{"compound": "W5Be2B4", "space_group": "Immm", "system": "neutral Vac(Be)", "method": "ML-r2SCAN", "net moment change per monovacancy (ΔM_vac) [Bohr magnetons]": 0.000}
{"compound": "MnPd3", "space_group": "P63/mmc", "system": "neutral Vac(Pd)", "method": "ML-r2SCAN", "net moment change per monovacancy (ΔM_vac) [Bohr magnetons]": 0.079}
{"compound": "Fe2PtO4", "space_group": "Cmce", "system": "neutral O vacancy", "method": "ML-r2SCAN", "net moment change per monovacancy (ΔM_vac) [Bohr magnetons]": 0.006}
{"compound": "SrTeSe3", "space_group": "P21/c", "system": "neutral Vac(Se)", "method": "ML-r2SCAN+rVV10", "net moment change per monovacancy (ΔM_vac) [Bohr magnetons]": -0.001}
{"compound": "Ag2BiNGa4O12", "space_group": "Immm", "system": "neutral Vac(O)", "method": "ML-r2SCAN", "net moment change per monovacancy (ΔM_vac) [Bohr magnetons]": -0.004}
{"compound": "LaAuO3", "space_group": "Pbcm", "system": "neutral O vacancy", "method": "ML-r2SCAN", "net moment change per monovacancy (ΔM_vac) [Bohr magnetons]": -0.004}
{"compound": "MgSiO3", "space_group": "R-3", "system": "neutral Vac(O)", "method": "ML-HSE06", "net moment change per monovacancy (ΔM_vac) [Bohr magnetons]": 0.000}
{"compound": "CuPtRhS4", "space_group": "Imma", "system": "neutral Vac(Pt)", "method": "ML-r2SCAN+rVV10", "net moment change per monovacancy (ΔM_vac) [Bohr magnetons]": 0.006}
{"compound": "NiMnSi2O6", "space_group": "P21/c", "system": "neutral Vac(O)", "method": "ML-r2SCAN+U", "net moment change per monovacancy (ΔM_vac) [Bohr magnetons]": -0.002}
{"compound": "Sm3HoO6", "space_group": "P31m", "system": "neutral Vac(O)", "method": "ML-r2SCAN", "remark": "4f moments left out", "net moment change per monovacancy (ΔM_vac) [Bohr magnetons]": 0.005}
{"compound": "InTi4C3", "space_group": "P63/mmc", "system": "neutral Vac(C)", "method": "ML-LDA", "net moment change per monovacancy (ΔM_vac) [Bohr magnetons]": -0.002}
{"compound": "TlAgZnHgSe4", "space_group": "I-4", "system": "neutral Vac(Tl)", "method": "ML-r2SCAN", "net moment change per monovacancy (ΔM_vac) [Bohr magnetons]": 0.010}
{"compound": "Rb2CuVSe4", "space_group": "C2", "system": "neutral Va(Cu)", "method": "ML-r2SCAN+rVV10", "net moment change per monovacancy (ΔM_vac) [Bohr magnetons]": 0.001}
{"compound": "SrPd6Cr4", "space_group": "P-6m2", "system": "neutral Cr vacancy", "method": "ML-r2SCAN", "net moment change per monovacancy (ΔM_vac) [Bohr magnetons]": 3.364}
{"compound": "Zr2Mn4Tl2SnC4", "space_group": "P-6", "system": "neutral C vacancy", "method": "ML-r2SCAN", "net moment change per monovacancy (ΔM_vac) [Bohr magnetons]": 0.655}
{"compound": "NiInMnO6", "space_group": "P-421m", "system": "neutral O vacancy", "method": "ML-r2SCAN", "net moment change per monovacancy (ΔM_vac) [Bohr magnetons]": 1.739}
{"compound": "CuGeAsTe", "space_group": "R3m", "system": "neutral Vac(As)", "method": "ML-r2SCAN", "net moment change per monovacancy (ΔM_vac) [Bohr magnetons]": -0.003}
{"compound": "NaMg7GeV15O32", "space_group": "P1", "system": "neutral O vacancy", "method": "ML-r2SCAN+U", "net moment change per monovacancy (ΔM_vac) [Bohr magnetons]": 0.002}
{"compound": "Zr4BiN2", "space_group": "P63/mmc", "system": "neutral Vac(N)", "method": "ML-r2SCAN", "net moment change per monovacancy (ΔM_vac) [Bohr magnetons]": -0.003}
{"compound": "Ni4O3(MnO4)2", "space_group": "P-1", "system": "neutral O vacancy", "method": "ML-r2SCAN+U", "net moment change per monovacancy (ΔM_vac) [Bohr magnetons]": 1.880}
{"compound": "Ag2Ga2OS3", "space_group": "C2", "system": "neutral S vacancy", "method": "ML-r2SCAN+rVV10", "net moment change per monovacancy (ΔM_vac) [Bohr magnetons]": 0.001}
{"compound": "Sr3Zr2O7", "space_group": "I4/mmm", "system": "neutral O vacancy", "method": "ML-r2SCAN", "net moment change per monovacancy (ΔM_vac) [Bohr magnetons]": -0.001}
{"compound": "Y2SiS", "space_group": "Cmcm", "system": "neutral Vac(S)", "method": "ML-HSE06", "net moment change per monovacancy (ΔM_vac) [Bohr magnetons]": -0.001}
{"compound": "Nb2NiPt3", "space_group": "Pmmm", "system": "neutral Vac(Ni)", "method": "ML-r2SCAN", "net moment change per monovacancy (ΔM_vac) [Bohr magnetons]": -0.002}
{"compound": "Ga8SbAs7", "space_group": "F-43m", "system": "neutral Vac(Ga)", "method": "ML-r2SCAN", "net moment change per monovacancy (ΔM_vac) [Bohr magnetons]": 0.001}
{"compound": "Sr3ScAlN4", "space_group": "Pnna", "system": "neutral N vacancy", "method": "ML-r2SCAN", "net moment change per monovacancy (ΔM_vac) [Bohr magnetons]": 1.012}
{"compound": "MnCoGe", "space_group": "Pnma", "system": "neutral Co vacancy", "method": "ML-r2SCAN", "net moment change per monovacancy (ΔM_vac) [Bohr magnetons]": -0.823}
{"compound": "Ag3Sn2B3P6", "space_group": "I-43m", "system": "neutral Vac(Ag)", "method": "ML-r2SCAN", "net moment change per monovacancy (ΔM_vac) [Bohr magnetons]": 0.001}
{"compound": "GaSbSe3", "space_group": "Pnma", "system": "neutral Vac(Se)", "method": "ML-r2SCAN+rVV10", "net moment change per monovacancy (ΔM_vac) [Bohr magnetons]": 0.001}
{"compound": "Rh2NiMn3", "space_group": "Pma2", "system": "neutral Vac(Ni)", "method": "ML-r2SCAN", "net moment change per monovacancy (ΔM_vac) [Bohr magnetons]": 0.304}
{"compound": "CrSnAsO6", "space_group": "P42nm", "system": "neutral Vac(O)", "method": "ML-r2SCAN+U", "net moment change per monovacancy (ΔM_vac) [Bohr magnetons]": -0.001}
{"compound": "BaSn7O12", "space_group": "Im-3", "system": "neutral Vac(O)", "method": "ML-r2SCAN", "net moment change per monovacancy (ΔM_vac) [Bohr magnetons]": 0.001}